1. crystalline MoNb on amorphous Al2O3: ML-r²SCAN (remark: a learned potential made the glass) unrelaxed work of separation 2.50 J/m²